Machine-learning estimates, not calculations

wurtzite AlN (P63mc), first-neighbour pair formed by Fe on the Al sublattice and one Mg atom in place of a host Al atom
functional: estimated HSE06
remark: shallow levels aren't counted
transition level below conduction band (-1/-2): 1.62 eV